Estimates, from a fitted model

# ML-estimated enthalpy of formation [eV/atom]; ML-estimated volume per atom V₀ [Å³/atom]; ML-estimated Debye temperature θ_D [K]; ML-estimated melting point [kelvins]; ML-estimated bulk modulus [GPa]
Sr2GdCu3O7 -2.1 12.61 420 1600 117
ClGdO4Sb2 -2.2 16.11 320 1300 73
NdV₅O₁₄ -2.6 13.64 370 1200 69
Li2LuAgCl6 -2.0 22.6 190 740 27.7
Li9GeO10 -1.8 9.12 640 1100 70
CaTe₆O₁₃ -1.4 15.17 260 980 44.2
ReCdO3 (R-3) -1.5 12.09 380 1600 175
Y5Cl8 -2.2 26.7 250 1100 31.3
FNi -1.4 10.88 390 1200 104
SrSn₃ -0.49 28.2 200 940 40.4
BiS -0.30 26.7 170 960 40.1
CsZr₃ 0.03 34.9 150 1300 25.8
SrBi₂ -0.67 33.4 150 1000 40.4
MgBi (P6₃/mmc) -0.27 28.8 160 740 34.8
GaClO -1.9 18.45 280 1000 31.6
Mg₂Ir₃ -0.30 15.30 290 1800 187
TeBr4 -0.39 35.4 110 450 10.4
Ta₂₁CoSi₂C₉ -0.59 13.78 390 2800 264
CsSrGaF6 -3.4 17.01 260 1200 36.4
TiRu₂As -0.65 13.86 420 2000 232
CoBr₃ (cobalt(III) bromide) -0.59 26.4 150 500 14.9
NdMn₂ -0.04 19.20 230 1300 63
Cs₄Pb₃F₁₂ -2.6 21.5 170 890 28.3
Fe₂₃N₆ -0.03 10.93 280 1300 151
Zn₂Co₂O₅ -1.5 10.03 450 1800 187
P₃Ru -0.58 15.21 570 1700 165
In₀.₉₅Bi₀.₀₅ -0.03 26.9 120 390 40.9